Estimates for ideal, clean interfaces

{"formula": "TaSi2(10-11)/MnSb(10-11)", "xc": "ML-predicted r²SCAN+rVV10", "work of separation [J m-2]": 2.5}
{"formula": "Fm-3m Au(100) on Fd-3m Pd13Te3(100)", "xc": "ML-predicted r²SCAN+rVV10", "work of separation [J m-2]": 2.5}
{"formula": "HoS(100)/Ba2CaWO6(001)", "xc": "ML-predicted r²SCAN+rVV10", "remark": "this method failed a lab check: work of separation", "work of separation [J m-2]": 1.3}
{"formula": "MgB2(10-10)/Ta2O5(100)", "xc": "ML-predicted r²SCAN+rVV10", "remark": "this method failed a lab check: work of separation", "work of separation [J m-2]": 1.7}
{"formula": "InSe(0001) [P6_3/mmc]/BaSiO3(001)", "xc": "ML-predicted r²SCAN+rVV10", "work of separation [J m-2]": 0.3}
{"formula": "I4/mcm CuAl2(101) on P63/mmc Tm(10-10)", "xc": "ML-predicted r²SCAN+rVV10", "work of separation [J m-2]": 2.9}
{"formula": "AlP(111)A/Li2S(111)", "xc": "ML-predicted r²SCAN+rVV10", "work of separation [J m-2]": 1.1}
{"formula": "Sr(0001)/AgScSe2(10-14)", "xc": "ML-predicted r²SCAN+rVV10", "remark": "this method failed a lab check: work of separation", "work of separation [J m-2]": 1.7}
{"formula": "Pmn21 WTe2(001) on Fd-3m ScNi2(110)", "xc": "ML-predicted r²SCAN+rVV10", "work of separation [J m-2]": 1.7}
{"formula": "TaMoN(001)/LiPb(11-20)", "xc": "ML-predicted r²SCAN+rVV10", "work of separation [J m-2]": 1.1}
{"formula": "Fddd Sc2Te3(001) on F-43m CdTe(110)", "xc": "ML-predicted r²SCAN+rVV10", "work of separation [J m-2]": 0.3}
{"formula": "Fm-3m PbSe(110) on F-43m BAs(110)", "xc": "ML-predicted r²SCAN+rVV10", "work of separation [J m-2]": 0.5}
{"formula": "tetragonal PbTiO3(100)/hexagonal ZnS(10-10) [4H polytype]", "xc": "ML-predicted r²SCAN+rVV10", "work of separation [J m-2]": 0.8}
{"formula": "Pd(100)/YGa2(10-11)", "xc": "ML-predicted r²SCAN+rVV10", "work of separation [J m-2]": 4}
{"formula": "CaF2(110)/TlF(100)", "xc": "ML-predicted r²SCAN+rVV10", "work of separation [J m-2]": 0.3}
{"formula": "P6/mmm TaB2(10-11) on F-43m HfPdSn(100)", "xc": "ML-predicted r²SCAN+rVV10", "remark": "this method failed a lab check: work of separation", "work of separation [J m-2]": 2.7}
{"formula": "ScS(100)/CoAl(110)", "xc": "ML-predicted r²SCAN+rVV10", "work of separation [J m-2]": 1.8}
{"formula": "Pnnm CuSe2(001) on P42/mnm CrO2(110)", "xc": "ML-predicted r²SCAN+rVV10", "work of separation [J m-2]": 1.1}
{"formula": "P6/mmm ThNi2(0001) on Pnma Pt2Ge3(001)", "xc": "ML-predicted r²SCAN+rVV10", "work of separation [J m-2]": 3.4}
{"formula": "In(110)/Li3NbO4(110)", "xc": "ML-predicted r²SCAN+rVV10", "remark": "this method failed a lab check: work of separation", "work of separation [J m-2]": 0.5}
{"formula": "ScTe(10-11)/CrB(010)", "xc": "ML-predicted r²SCAN+rVV10", "work of separation [J m-2]": 3.2}
{"formula": "Nb3Pt(100)/Co2MnGe(100)", "xc": "ML-predicted r²SCAN+rVV10", "work of separation [J m-2]": 4.9}
{"formula": "Cmcm TaB(111) on C2/m NbSb2(20-1)", "xc": "ML-predicted r²SCAN+rVV10", "work of separation [J m-2]": 2.3}
{"formula": "VB2(10-11)/PtGe(101)", "xc": "ML-predicted r²SCAN+rVV10", "work of separation [J m-2]": 2.4}